Calculated results with some random noise added

| Crystal | Space group | System | Functional | Remark | Result |
|---|---|---|---|---|---|
| GaP | - | oxygen-for-phosphorus substitution adjacent to a phosphorus vacancy defect | approximate HSE06 | the host may rearrange around O_P–v_P(+2); O_P–v_P can rearrange into a lower defect; v_P can rearrange into a lower defect | binding energy Eb (energy cost of separating the pair) for O_P⁺ + Vac_P⁺ ⇌ (O_P–Vac_P)²⁺ 0.23 eV |
| rutile GeO2 | P42/mnm | Sb on Ge's site next to a vacancy of Ge | approximate HSE06 | v_Ge(-4) may not be converged; v_Ge can rearrange into a lower defect | binding energy Eb (energy cost of separating the pair) for Sb_Ge⁺ + Vac_Ge⁴⁻ ⇌ (Sb_Ge–Vac_Ge)³⁻ 1.59 eV |